# Estimates from a network trained on simulations for real and hypothetical materials (not simulated directly)

Formula, Method, Remark, Separation work [J m⁻²]
Ga(010) in contact with rhombohedral trifluoride-type AlF₃(112̄0), ML-r2SCAN+rVV10, this method failed a lab check, 0.3
Al₃Sc(111) in contact with HfO₂(1̄11) (baddeleyite type), ML-r2SCAN+rVV10, this method failed a lab check, 1.2
Sb(0001) in contact with litharge-type PbO(001), ML-r2SCAN+rVV10, this method failed a lab check, 0.3
Pd(111) in contact with MnP-type NiGe(111), ML-r2SCAN+rVV10, this method failed a lab check, 3.3
Ir(001) in contact with δ-MoN-type MoN(0001), ML-r2SCAN+rVV10, this method failed a lab check, 4.1
Ga(010) on Pt2Si(101) (ThH2 structure), ML-r2SCAN+rVV10, this method failed a lab check, 2.5
Cu(111) on N-ended Ti3AlN(001) (antiperovskite structure), ML-r2SCAN+rVV10, this method failed a lab check, 2.8
Na(110) in contact with C49-type HfSi₂(111), ML-r2SCAN+rVV10, this method failed a lab check, 1.1